Estimated by a model fitted to DFT

* tetragonal Ba<sub>2</sub>Nb<sub>5</sub>O<sub>9</sub>(001) on a pyrite-type PdSb<sub>2</sub>(100) substrate: ML-predicted r2SCAN+rVV10 work of separation 1.13 J/m²
* cubic TiW(100) [bcc (100)] on a spinel ZnAl<sub>2</sub>S<sub>4</sub>(100) substrate: ML-predicted r2SCAN+rVV10 (remark: this method failed a lab check: work of separation) work of separation 2.84 J/m²
* P-62m Pt2Ge(10-10) on Fm-3m Pb(110): ML-predicted r2SCAN+rVV10 work of separation 1.97 J/m²
* NiAs-type RhTe(10-10) on an orthorhombic CaAg(001) substrate: ML-predicted r2SCAN+rVV10 work of separation 1.68 J/m²
* hexagonal PdTe(10-10) on an orthorhombic BaSiO<sub>3</sub>(001) substrate: ML-predicted r2SCAN+rVV10 (remark: this method failed a lab check: work of separation) work of separation 0.3 J/m²
* cubic CuI(110) on an orthorhombic K<sub>2</sub>S<sub>3</sub>(110) substrate: ML-predicted r2SCAN+rVV10 work of separation 0.37 J/m²
* cubic Si(100) on a cubic CsCl(100) substrate: ML-predicted r2SCAN+rVV10 work of separation 0.59 J/m²
* Pm-3m LuPd(110) on I4/mmm In(101): ML-predicted r2SCAN+rVV10 work of separation 1.84 J/m²